# Estimates from a network trained on simulations for known or invented materials

| Formula | Symmetry | Case | Method | Remark | Result |
|---|---|---|---|---|---|
| Ca5Ga6O14 | Cmc21 | Zn on Ga's site | an ML model of the study of a defect (r2SCAN, against HSE06's band edges) | further charges may be stable | energy of formation of the defect with the Fermi energy at the gap centre, in the growth limit that favours it 0.9 eV |
| brownmillerite Sr2ScGaO5 | - | magnesium dopant on a gallium site (Mg(Ga)), optimal growth conditions for forming the defect | ML-r2SCAN with HSE06 band edges | further charges may be stable | energy of defect formation with the Fermi level at the gap centre -0.4 eV |
| tetragonal TiO2 (titanium dioxide) | P42/mnm | arsenic dopant on an oxygen site (As(O)), optimal growth conditions for forming the defect | ML-r2SCAN with HSE06 band edges | further charges may be stable | energy of defect formation with the Fermi level at the gap centre 2.0 eV |
| tetragonal Ga4GeSb2Te | I-42m | fluorine dopant on a tellurium site (F(Te)), optimal growth conditions for forming the defect | ML-r2SCAN+rVV10 with HSE06 band edges | further charges may be stable | energy of defect formation with the Fermi level at the gap centre 2.1 eV |
| orthorhombic BaCuScS3 | Cmcm | carbon dopant on a sulfur site (C(S)), optimal growth conditions for forming the defect | ML-r2SCAN with HSE06 band edges | further charges may be stable | energy of defect formation with the Fermi level at the gap centre 4.0 eV |
| monoclinic MgZn2Te3 | Cc | chlorine interstitial (Cl(i)) | an ML model of the study of a defect (r2SCAN+rVV10, against HSE06's band edges) | further charges may be stable | energy of formation of the defect with the Fermi energy at the gap centre, in the growth limit that favours it 2.0 eV |
| cubic Ca3CdSe4 | P-43m | antimony dopant on a selenium site (Sb(Se)) | an ML model of the study of a defect (r2SCAN+rVV10, against HSE06's band edges) | further charges may be stable | energy of formation of the defect with the Fermi energy at the gap centre, in the growth limit that favours it 2.1 eV |